Machine-learning estimates, not calculations

4H-SiC, potassium atom at an interstitial site beside sulfur in place of one carbon atom | ML-estimated HSE06 (remark: shallow levels aren't counted) | ε(+2/+1) − E_V: 2.06 eV